To the reader: each result here is what a machine-learned model estimates the named functional would give, not a calculation or measurement. Some random noise has been added.

Here the complex binding energy (neutral pair from neutral constituents, energy cost of separating the pair) for the Be_Ge–Mn_i complex in zinc-blende Si0.5Ge0.5 (an ordered alloy) is given by ML-predicted HSE06 as 2.2 eV.
For Mg at the Si position adjacent to Ba at the Ge position (Mg_Si–Ba_Ge) in zinc-blende Si0.5Ge0.5 (F-43m, an ordered alloy), ML-predicted HSE06 gives the complex binding energy (> 0 is attractive) for neutral defects as about 2.01 eV.
Based on ML-predicted r²SCAN+rVV10, the work of separation (relaxed, with the impurity staying on whichever surface gives the lower energy) for an overlayer of Co(0001) on Al-terminated 211 MAX-type Ti₂AlN(0001) with 2.9 atoms/nm² of chlorine at the buried interface (remark: this method has passed no lab check, and failed one on pairs that react) is estimated at 1.81 J/m^2.
For reference, the ML-predicted r2SCAN relaxed separation work (lower of the values for leaving the impurity on the film or on the substrate) for Ta(110) on rock salt-type MgO(110) with aluminum at 1 monolayer coverage where the two meet (remark: not checked against measurements) is 1.88 J/m^2.
Density functional theory with ML-predicted r2SCAN puts the segregation energy (energy change on moving the dopant from inside the semiconductor to its most stable interface site) for sulfur occupying one Si site at the buried interface of Y (hcp)-covered Si(110) (remark: an idealized interface) at about -2.30 eV.
In the case of a layer of Ru(0001) on a substrate of β-YF3-type YF₃(001) with fluorine at 10.3 atoms per nm² sandwiched between them (remark: this method failed a lab check: a work of adhesion's change between two substrates), the relaxed work of adhesion from ML-predicted r²SCAN+rVV10 is 0.90 J/m^2.
Q: What is the ML-predicted r²SCAN+rVV10 interfacial work of separation (both surfaces relaxed, impurity retained by the one that binds it more strongly) for Ir(001) on lithium metasilicate-type Li₂SiO₃(100) with 9.4e14 atoms/cm² of oxygen where the two meet (remark: this method failed a lab check: a work of adhesion's change between two substrates)? A: 0.97 J/m^2.
Our ML-predicted HSE06 estimate of the binding energy (positive if they attract) (between neutral defects) for the Co–Se complex (Co_i–Se_O) in anatase titania is 0.5 eV.
